Machine-learning estimates, not calculations

Task: estimate the ML-estimated r²SCAN+rVV10 result for a film of lanthanum(001) on titanium nitride (001) (remark: this method has passed no lab check, and failed one on pairs that react).
Answer: work of separation 1.6 J/m²

Q: What does ML-estimated r²SCAN+rVV10 give for P6₃mc cadmium bromide (0001) on R3̄m RbSmO₂(0001)?
A: The work of separation is 0.3 J/m².

Q: What does ML-estimated r²SCAN+rVV10 give for Pnma Sn2S3(101) on R-3m Sr2NBr(10-14)?
A: The work of separation is 0.5 J/m².

Q: What does ML-estimated r²SCAN+rVV10 give for Fddd titanium digermanide (111) on R3̄c alumina(0001) (remark: this method failed a lab check: work of separation)?
A: The work of separation is 0.7 J/m².

Task: estimate the ML-estimated r²SCAN+rVV10 result for a film of osmium(0001) on Sn-ended titanium tin carbide (0001) (remark: this method has passed no lab check, and failed one on pairs that react).
Answer: work of separation 3.7 J/m²

Task: estimate the ML-estimated r²SCAN+rVV10 result for R3̄m SmSI(0001) on R3̄m Ge₄As₂Te₇(0001).
Answer: work of separation 0.2 J/m²

Task: estimate the ML-estimated r²SCAN+rVV10 result for Fd3̄m YIr₂(100) on Fd3̄m LaNi₂(100).
Answer: work of separation 4.3 J/m²

Task: estimate the ML-estimated r²SCAN+rVV10 result for Pm3̄m barium stannate (110) on I4mm BST50(100) [perovskite (110)].
Answer: work of separation 3.2 J/m²